Values estimated by a neural network for materials that may not exist (not simulated directly)

ML-r2SCAN+rVV10 on a learned potential's paths run on monoclinic Ag2SiSe3 [P21/c, monoclinic], migration of the selenium vacancy, ion charge: -2, path: the easiest finished: barrier height for migration = 0.72 eV
ML-HSE run on tetragonal Cd15Ti2Nb3Se20 [P-42m, tetragonal] finished: estimated VBM–CBM gap = 0.61 eV